Estimates, from a fitted model

# ML-estimated Debye temperature Θ_D [K]; ML-estimated atomic volume [Å³]; ML-estimated thermal conductivity [W/(m K)]; ML-estimated enthalpy of formation [eV/at.]; ML-estimated highest zone-centre phonon frequency [meV]
Si2Ru [Pmmn]: 605 13.80 16.3 -0.50 60
Fe-Pb-Tb compound Fe6Pb6Tb: 234 19.14 6.0 0.03 29
Zr3Sb4Pt4: 271 22.2 4.65 -0.94 26
lanthanum beryllium phosphide LaBe4P12: 515 16.68 4.53 -0.52 77
Be-Tb compound Be13Tb: 903 9.63 48.8 -0.18 110
calcium manganese zinc oxide CaMn4Zn3O12: 607 9.74 3.39 -2.05 85
ZrAs1.4O0.025Se0.475: 352 19.48 3.59 -1.12 35
GdAlPt: 227 19.76 13.1 -1.12 35
TeIrPt: 228 18.50 16.4 -0.08 27
NbS0.61Se1.39 [P63/mmc]: 229 21.1 4.89 -1.05 47
Si0.405Ge0.045Pt0.22O0.33: 359 15.02 6.2 -1.53 100
HfGeIr: 288 16.37 6.5 -0.92 32
Te0.9Se0.1: 152 32.7 1.25 -0.03 20
copper tin phosphide Cu2SnP: 280 16.15 37.2 -0.12 36
La-Y compound La0.15Y0.85: 213 33.6 10.2 -0.06 18
potassium scandium cadmium fluoride KSc3CdF12: 382 13.44 1.74 -3.80 72
cadmium lead chloride Cd0.9Pb0.1Cl2: 176 25.5 0.84 -1.31 30
Ba-Sc compound Ba2Sc: 132 47.4 4.02 0.06 17
GdHgSn: 204 25.5 1.82 -0.61 20
LaInSeSO: 238 21.9 1.73 -2.08 65
Nd-Ga-Co compound NdGa2Co3: 372 15.57 10.8 -0.40 36
bismuth rhodium cobalt telluride Bi2Rh2.94Co0.06Te2: 188 22.0 5.7 -0.32 29
LaNi0.3Fe2.7: 247 17.05 6.7 -0.03 35
terbium platinum germanide TbPt2Ge2: 198 18.13 15.0 -0.92 31
Rh0.85Hf0.15: 402 14.61 41.5 -0.43 30
Ru-Ta compound Ru7Ta3: 351 14.81 18.4 -0.23 30
Na13LaGe4Te2Se14: 200 26.7 0.64 -1.04 38
Ba0.92Ni4Sb5.17Si6.83: 359 19.18 17.8 -0.30 48
SiRh12: 421 13.67 45.2 -0.11 35
Tm-V-Sn compound TmV6Sn6: 397 18.39 3.83 -0.26 40
LiYMnOF4: 435 12.19 2.38 -3.49 74
In-Rh compound In13Rh: 160 25.1 27.5 -0.11 19